About these data: all values are estimated by a machine-learned model of the named method and are neither calculated nor measured. Some random noise has been added.

Going by estimated r2SCAN, the interface segregation energy (lowest-energy interface site minus semiconductor bulk site) for the Cl_i defect at the interface of Ge(001) with an overlayer of Nb (bcc) (remark: an idealized interface) should be -2.7 eV.
For the Zr3Si2/Ge(111) heterointerface hosting one Mo atom in an interstitial position (remark: an idealized interface), the dopant segregation energy expected from estimated r2SCAN is -2.9 eV.
At the estimated r2SCAN level, the solute segregation energy (energy with the dopant at its preferred interface site less that with it in the semiconductor) for the Ag3Sb/Si(111) heterointerface hosting Ga substituting for Si (remark: an idealized interface) is -0.9 eV.
For a system consisting of an extra H atom between lattice sites at the Ge(001) face beneath a layer of ZrSi (remark: an idealized interface), the estimated r2SCAN segregation energy (best interface site versus semiconductor bulk, negative values favour pile-up) is -1.3 eV.
With exchange and correlation described by estimated r2SCAN, the interfacial dopant segregation energy for substitutional Ga at the interface that Ge(001) forms with Y (remark: an idealized interface) is about -0.8 eV.
Estimated r2SCAN segregation energy (best interface site versus semiconductor bulk, negative values favour pile-up) for an interface between Li (bcc) and Si(111) containing a substitutional Sb atom (remark: an idealized interface): -2.0 eV.
Q: What is the estimated r2SCAN segregation energy per atom (most stable interface position minus a position inside the semiconductor) for a substitutional As atom at the interface between Ti3Cu4 and Si(001) (remark: an idealized interface)? A: -0.8 eV.
The short answer is that the estimated r2SCAN interface segregation energy for the amorphous Si0.6Ca0.4O1.16N0.29/SiGe(001) interface with Mg on the Si sublattice (remark: an idealized interface; a learned potential made the glass) is -1.35 eV.
According to estimated r2SCAN, the segregation energy (negative when the best interface site is more stable than a site inside the semiconductor) for an interface between amorphous La2O3 and Si(001) containing the Co interstitial (remark: an idealized interface; a learned potential made the glass) equals -0.2 eV.
Evaluating the dopant segregation energy (positive if the dopant prefers the semiconductor interior to every interface site) for the Os (hcp)/Si(110) heterointerface hosting a substitutional Ge atom (remark: an idealized interface) with estimated r2SCAN gives -0.01 eV.
The short answer is that the estimated r2SCAN dopant segregation energy (positive if the dopant prefers the semiconductor interior to every interface site) for a single Sb atom replacing Si at the plane of contact between BaSi (relaxed from COD 2311051) and Si(001) (remark: an idealized interface) is about -2.0 eV.
The interface segregation energy (lowest-energy interface site minus semiconductor bulk site) that estimated r2SCAN assigns to one Pt atom in an interstitial position at the plane of contact between YGa6 and Ge(001) (remark: an idealized interface) is about -2.0 eV.
For reference, the estimated r2SCAN segregation energy (final minus initial energy as the dopant leaves the semiconductor interior for the best interface site) for the Fe_i defect at the boundary between Ge(001) and a film of Mo3Ge (remark: an idealized interface) is -3.58 eV.
When the Sn-on-Si substitution at the interface between amorphous HfTiO4 and Si(001) (remark: an idealized interface; a learned potential made the glass) is treated with estimated r2SCAN, the solute segregation energy (energy with the dopant at its preferred interface site less that with it in the semiconductor) is -0.2 eV.
